Estimates for ideal, clean interfaces

crystal & method & remark & work of separation [J/m²] \\
\hline
film of Sr(001) on PbO(001) & estimated r2SCAN+rVV10 & this method failed a lab check: a work of adhesion's change between two substrates & 0.4 \\
film of Co(0001) on Li3PO4(010) & estimated r2SCAN+rVV10 & this method failed a lab check: a work of adhesion's change between two substrates & 0.7 \\
tetragonal TiAl3(112) on top of cubic antiperovskite K3AuO(100) & estimated r2SCAN+rVV10 & this method failed a lab check: work of separation & 0.9 \\
Fm-3m ErAs(100) on R-3m TlErS2(0001) & estimated r2SCAN+rVV10 & this method failed a lab check: work of separation & 0.3 \\